ML-r²SCAN predicts that MnCu48Sn15 in Fmm2 has a free-carrier plasma frequency of 4.2 eV.